Rough figures, taken from calculations and perturbed at random

approximate HSE06 predicts that one Ca atom in place of a host Ga atom paired with one As atom in place of a host N atom at nearest-neighbour distance in wurtzite GaN (remark: As_N–Ca_Ga can rearrange into a lower defect) has a binding energy of the complex formed via As_N(+1) + Ca_Ga(+1) + h⁺ → As_N–Ca_Ga(+3) of 1.75 eV.
approximate HSE06 predicts that substitutional barium on the hafnium sublattice next to calcium on the hafnium site in monoclinic HfO2 (space group P21/c) (remark: the host may rearrange around Ba_Hf–Ca_Hf(-2)) has a E(-2/-4) − E_VBM of 2.31 eV.